Surrogate-model predictions

orthorhombic GaO₂H(100) covered by cubic ZrC(100) by ML-estimated r2SCAN+rVV10 (remark: this method failed a lab check: work of separation) -> separation work 0.7 J m⁻²
hexagonal ScB₂(0001) covered by hexagonal Hf₅Ge₃(101̄0) by ML-estimated r2SCAN+rVV10 -> separation work 5.6 J m⁻²
oP₁₀-CrB₄(101) covered by α-Al(100) by ML-estimated r2SCAN+rVV10 -> separation work 2.7 J m⁻²
tetragonal ZrO₂(100) covered by rhombohedral InF₃(0001) by ML-estimated r2SCAN+rVV10 -> separation work 1.3 J m⁻²
tetragonal TeO₂(110) covered by rhombohedral NaErS₂(0001) by ML-estimated r2SCAN+rVV10 -> separation work 1 J m⁻²
orthorhombic CsCuO(100) covered by α-Al(100) by ML-estimated r2SCAN+rVV10 (remark: this method failed a lab check: work of separation) -> separation work 0.8 J m⁻²
tetragonal TiH₂(101) covered by hexagonal C(0001) by ML-estimated r2SCAN+rVV10 -> separation work 0.5 J m⁻²
hexagonal NbSe₂(0001) covered by A15 Nb₃Te(111) by ML-estimated r2SCAN+rVV10 -> separation work 2.1 J m⁻²
I4/mcm Ta2Ni(110) on Cmce Ga(001) by ML-estimated r2SCAN+rVV10 -> separation work 3.7 J m⁻²
hexagonal LaZn₅(101̄0) covered by face-centered cubic Ag(100) by ML-estimated r2SCAN+rVV10 -> separation work 2.1 J m⁻²
orthorhombic BeSiN₂(100) covered by monoclinic SrAl₄O₇(100) by ML-estimated r2SCAN+rVV10 -> separation work 1.8 J m⁻²
Y(0001)/scheelite-type SrMoO₄(001) stack by ML-estimated r2SCAN+rVV10 (remark: this method failed a lab check: a work of adhesion's change between two substrates) -> ideal work of separation (W_sep) 2.1 J m⁻²
Ni(111)/molybdenum disilicide-type MoSi₂(001) stack by ML-estimated r2SCAN+rVV10 (remark: this method has passed no lab check, and failed one on pairs that react) -> ideal work of separation (W_sep) 4.6 J m⁻²
bcc Mo(110) covered by D88 Ti₅Si₃(0001) by ML-estimated r2SCAN+rVV10 -> separation work 4.4 J m⁻²
orthorhombic HfGeTe₄(010) covered by monoclinic Pt₃Si(101̄) by ML-estimated r2SCAN+rVV10 (remark: this method failed a lab check: work of separation) -> separation work 0.8 J m⁻²
cubic C(111) covered by C40 TaGe₂(0001) by ML-estimated r2SCAN+rVV10 (remark: this method failed a lab check: work of separation) -> separation work 5 J m⁻²
cubic Ba₃SnO(100) covered by tetragonal MoO₂(001) by ML-estimated r2SCAN+rVV10 -> separation work 1.7 J m⁻²
trigonal BeF₂(101̄0) covered by palmierite-type Ba₃V₂O₈(0001) by ML-estimated r2SCAN+rVV10 -> separation work 0.5 J m⁻²
Sn(100)/Ti-terminated 211 MAX-type Ti₂AlC(0001) stack by ML-estimated r2SCAN+rVV10 (remark: this method has passed no lab check, and failed one on pairs that react) -> ideal work of separation (W_sep) 3.4 J m⁻²
tetragonal Mo₅Si₃(101) covered by monoclinic NbSb₂(101̄) by ML-estimated r2SCAN+rVV10 -> separation work 2.3 J m⁻²
tetragonal Nb₃B₂(111) covered by hexagonal Tc(101̄0) by ML-estimated r2SCAN+rVV10 -> separation work 5.6 J m⁻²
Zn(0001)/rutile-type SnO₂(100) stack by ML-estimated r2SCAN+rVV10 (remark: this method failed a lab check: a work of adhesion's change between two substrates) -> ideal work of separation (W_sep) 0.9 J m⁻²
Re(0001)/fluorite-type CdF₂(111) stack by ML-estimated r2SCAN+rVV10 (remark: this method failed a lab check: a work of adhesion's change between two substrates) -> ideal work of separation (W_sep) 1.1 J m⁻²
cubic InSb(111)A covered by cubic MgPd(111) by ML-estimated r2SCAN+rVV10 (remark: this method failed a lab check: work of separation) -> separation work 2 J m⁻²